Estimated by a model fitted to DFT

Pd$_{4}$Se(001) on a Ge$_{2}$ON$_{2}$(110) substrate / surrogate r²SCAN+rVV10 (remark: this method failed a lab check: work of separation) / interface separation energy: 2.22 J/m^2
Pnma Ni2Si(001) on Pnnm CuSe2(010) / surrogate r²SCAN+rVV10 / interface separation energy: 2.26 J/m^2
P-6m2 WC(10-10) on P63/mmc Pt2Si3(10-10) / surrogate r²SCAN+rVV10 / interface separation energy: 2.79 J/m^2
Y$_{2}$C(10-14) on a RbDyO$_{2}$(10-14) substrate / surrogate r²SCAN+rVV10 (remark: this method failed a lab check: work of separation) / interface separation energy: 1.94 J/m^2
Nb(110) on WO3(001) (monoclinic tungsten trioxide structure) / surrogate r²SCAN+rVV10 (remark: this method failed a lab check: a work of adhesion's change between two substrates) / work of interfacial separation per unit area: 2.69 J/m^2
P-3m1 Ta2C(10-10) on R-3c AlF3(01-12) / surrogate r²SCAN+rVV10 (remark: this method failed a lab check: work of separation) / interface separation energy: 1.29 J/m^2
PdHg(101) on a BaAgP(10-10) substrate / surrogate r²SCAN+rVV10 (remark: this method failed a lab check: work of separation) / interface separation energy: 1.05 J/m^2
ThIr$_{5}$(10-10) on a TiSe(10-10) substrate / surrogate r²SCAN+rVV10 / interface separation energy: 3.05 J/m^2
Hf(10-10) on a Ga$_{3}$PO$_{7}$(11-20) substrate / surrogate r²SCAN+rVV10 (remark: this method failed a lab check: work of separation) / interface separation energy: 4.07 J/m^2
Pd(111) on a BiTi$_{8}$O$_{7}$(010) substrate / surrogate r²SCAN+rVV10 / interface separation energy: 3.43 J/m^2
P4/mbm Nb3Si2(110) on Imm2 Cu2SnTe3(010) / surrogate r²SCAN+rVV10 / interface separation energy: 2.48 J/m^2
Po(100) on a Ge(110) substrate / surrogate r²SCAN+rVV10 (remark: this method failed a lab check: work of separation) / interface separation energy: 0.92 J/m^2